Estimated by a model fitted to DFT

At the surrogate HSE06 level, N_i–N_i in monoclinic ZrO2 (space group P2_1/c) (remark: shallow levels aren't counted) shows a transition level (4+/2+) above Ev of 1.31 eV.
At the estimated HSE06 level, Fe_Hf–Mg_Hf in orthorhombic HfO2 (space group Pca2_1) (remark: shallow levels aren't counted) shows a donor level (+/0) above Ev of 0.76 eV.